Estimates for ideal, clean interfaces

[ML-estimated r²SCAN+rVV10] P6/mmm HfB2(10-11) on C2/m CuAl(11-2): work per unit area to separate the interface into two free surfaces = 3.21 J m-2